# Properties predicted by machine learning for materials that may not exist

ML-r²SCAN run on Ta2Ni on Ga2AsP(110) finished: energy per unit interface area = 0.73 J/m²
ML-r²SCAN run on GdB6/ZnTe (001) Schottky contact finished: energy per unit interface area = 0.63 J/m²
ML-r²SCAN run on CoGa/H-terminated diamond (111) Schottky contact finished: energy per unit interface area = 0.10 J/m²
ML-r²SCAN run on YSb on CdTe(001) finished: energy per unit interface area = -0.21 J/m²
ML-r²SCAN run on ZrIr3/β-Ga2O3 (001) Schottky contact finished: energy per unit interface area = 0.89 J/m²
ML-r²SCAN run on FeB4/O-terminated diamond (110) Schottky contact finished: energy per unit interface area = -1.46 J/m²
ML-r²SCAN run on PtSi on Ge(110) finished: energy per unit interface area = 0.63 J/m²
ML-r²SCAN run on TaC/diamond (100) Schottky contact finished: energy per unit interface area = 4.77 J/m²
ML-r²SCAN run on YCu2/Ga2AsSb (110) Schottky contact finished: energy per unit interface area = -0.70 J/m²
ML-r²SCAN run on NiP3/Si (111) Schottky contact, with Ti segregation finished: energy per unit interface area = 0.16 J/m²
ML-r²SCAN run on ScPt/c-BN (110) Schottky contact finished: energy per unit interface area = 2.72 J/m²
ML-r²SCAN run on HfN/AlSb (110) Schottky contact finished: energy per unit interface area = 1.13 J/m²